Machine-learning estimates for real and hypothetical materials

Task: estimate the ML-r2SCAN result for the barium niobium vanadium oxide BaNb<sub>3</sub>VO<sub>6</sub> (P4mm).
Answer: formation energy -2.6 eV/atom

Q: What does ML-r2SCAN+U give for the lanthanum magnesium niobium oxide La<sub>3</sub>Mg<sub>2</sub>Nb<sub>3</sub>O<sub>14</sub> (Pna2<sub>1</sub>)?
A: The formation energy is -3.4 eV/atom.

Task: estimate the ML-r2SCAN+rVV10 result for the magnesium gold sulfide MgAu<sub>2</sub>S<sub>2</sub> (Pna2<sub>1</sub>).
Answer: formation energy -0.6 eV/atom

Q: What does ML-r2SCAN give for La<sub>2</sub>Sm<sub>2</sub>GeBi<sub>2</sub>Sb (P-6m2)?
A: The formation energy is -1.2 eV/atom.

Q: What does ML-r2SCAN+U give for the bismuth oxide BiO<sub>2</sub> (Pnna)?
A: The formation energy is -1.1 eV/atom.

Q: What does ML-r2SCAN give for Hf6Ir5Ge (C2/m)?
A: The formation energy is -0.9 eV/atom.

Task: estimate the ML-r2SCAN result for TiHf7Zr8O32 (Cmm2).
Answer: formation energy -3.7 eV/atom

Task: estimate the ML-r2SCAN result for Sb<sub>5</sub>(AsO<sub>4</sub>)<sub>6</sub> (P1).
Answer: formation energy -1.3 eV/atom

Q: What does ML-r2SCAN give for the hafnium scandium oxide HfSc<sub>12</sub>O<sub>20</sub> (I23)?
A: The formation energy is -3.8 eV/atom.

Q: What does ML-r2SCAN give for the Sr-Co compound SrCo<sub>3</sub> (Cm)?
A: The formation energy is 0.2 eV/atom.

Q: What does ML-r2SCAN give for the ruthenium indium gold telluride Ru<sub>2</sub>In<sub>6</sub>Au<sub>6</sub>Te (P4mm)?
A: The formation energy is -0.2 eV/atom.

Task: estimate the ML-PBEsol result for the K-Mg-Pb compound K<sub>2</sub>Mg<sub>6</sub>Pb<sub>3</sub> (P-62m).
Answer: formation energy -0.1 eV/atom